* CaInSn (P63/mmc, hexagonal): ML-r²SCAN bulk-to-shear modulus ratio 1.67
* Ba2MnTe2F2 (P-4m2, tetragonal): ML-r2SCAN+rVV10 bulk-to-shear modulus ratio 1.97
* Ba12Zn5In (Immm, orthorhombic): ML-r²SCAN bulk-to-shear modulus ratio 1.73
* La4AuSi3 (Pmm2, orthorhombic): ML-r²SCAN bulk-to-shear modulus ratio 2.13
* Rb2PbSn2Se4 (C2/m, monoclinic): ML-r2SCAN+rVV10 bulk-to-shear modulus ratio 1.95
* Sr2HfNbO6 (P4/mmm): ML-r²SCAN bulk-to-shear modulus ratio 1.90
* NiRuAs6 (C2/m, monoclinic): ML-r²SCAN bulk-to-shear modulus ratio 1.47
* Sm3FeO6 (Cmc21, orthorhombic): ML-r2SCAN+U bulk-to-shear modulus ratio 2.34
* Ba4Ca8Cu3Si3 (P4/mcc): ML-r²SCAN bulk-to-shear modulus ratio 1.81
* ZnAlCrS4 (C2, monoclinic): ML-r²SCAN bulk-to-shear modulus ratio 1.91
* K6ZnSe4 (P63mc, hexagonal): ML-r2SCAN+rVV10 bulk-to-shear modulus ratio 2.10
* Ba6ZnPd (Amm2, orthorhombic): ML-r²SCAN bulk-to-shear modulus ratio 1.95
* SrRuSi (P-62m, hexagonal): ML-r²SCAN bulk-to-shear modulus ratio 1.70
* Hf3BiSb2P6Pd6 (P4/mmm, tetragonal): ML-r²SCAN bulk-to-shear modulus ratio 2.69
* La3Pd2 (R-3, rhombohedral): ML-r²SCAN bulk-to-shear modulus ratio 5.54
* LiSn4GeAs4 (P-1, triclinic): ML-r²SCAN bulk-to-shear modulus ratio 1.82
* ZnCeSbAs (Cc): ML-r2SCAN+rVV10 bulk-to-shear modulus ratio 1.86
* Au6NiIn2 (P-62m, hexagonal): ML-r²SCAN bulk-to-shear modulus ratio 5.47
* Sr3CoAl4 (Pmmn): ML-r²SCAN bulk-to-shear modulus ratio 1.91
* Pd9In2Bi (P4/mmm, tetragonal): ML-r²SCAN bulk-to-shear modulus ratio 3.57
* Gd5Sn3Se (P63/mcm): ML-r²SCAN bulk-to-shear modulus ratio 1.52
* Mo5S6 (Cmmm): ML-r²SCAN bulk-to-shear modulus ratio 1.93
* Ca2SiGeBi2Au2 (P21/m, monoclinic): ML-r²SCAN bulk-to-shear modulus ratio 2.51
* SrCaZr2Sb2 (P-3m1, trigonal): ML-r²SCAN bulk-to-shear modulus ratio 1.70
* NbCrPd14 (P4/mmm, tetragonal): ML-r²SCAN bulk-to-shear modulus ratio 3.05
* Nd3Ho9InAg3Rh4 (P1): ML-r²SCAN bulk-to-shear modulus ratio 2.91
* Mn3CoS4 (I-42m, tetragonal): ML-r²SCAN bulk-to-shear modulus ratio 3.04
* CuH18AuC21N9 (Pnnn): ML-r2SCAN+rVV10 bulk-to-shear modulus ratio 2.52
* CeZrGa (I4/mmm, tetragonal): ML-r²SCAN bulk-to-shear modulus ratio 2.07
* Li3Pt5 (R-3m, rhombohedral): ML-r²SCAN bulk-to-shear modulus ratio 2.17
* Y2Ni2B2CN (P4mm): ML-r²SCAN bulk-to-shear modulus ratio 1.84
* LaSbTe3 (P21/m, monoclinic): ML-r2SCAN+rVV10 bulk-to-shear modulus ratio 2.08